Surrogate-model predictions

At the surrogate r2SCAN+rVV10 level, ZnTiO3(0001) (R-3) covered by NaRhO2(10-14) (R-3m) shows a work of separation of 1.06 J/m².
According to surrogate r2SCAN+rVV10, R-3c IrF3(10-14) on R-3m BaTiF6(01-12) has a work of separation of 2.02 J/m².